Estimates for ideal, clean interfaces

ML-estimated r2SCAN+rVV10 gives cubic Al(110) on an orthorhombic NdGaO3(001) substrate (remark: this method failed a lab check: work of separation) an interfacial work of separation of 1.88 J/m².
ML-estimated r2SCAN+rVV10 predicts that tetragonal Sr4P2O(001) on a trigonal La2O3(0001) substrate has an interfacial work of separation of 0.82 J/m².